Estimated by a model fitted to DFT

Task: estimate the estimated HSE06 result for the W-on-Ga substitution adjacent to the Mg_Ga substitutional defect in β-Ga2O3 (space group C2/m) (remark: shallow levels aren't counted).
Answer: +1/0 ionization level above the VBM 2.81 eV

Task: estimate the surrogate HSE06 result for Lu_i, q = +1 in HfO2 (polar orthorhombic).
Answer: hopping barrier for long-range diffusion 2.29 eV

Q: What does ML-HSE06 give for a Cl atom at an interstitial site beside a Se atom occupying a Si site in 3C-SiC?
A: The binding energy for E_F pinned at the valence band's top is -0.89 eV.